# Predictions of a model fitted to DFT for real and hypothetical materials (not simulated directly)

1. TiNi2Ga5 (space group I4/mmm, no. 139): ML-DFT (r2SCAN) elastic constant (C11) 226 GPa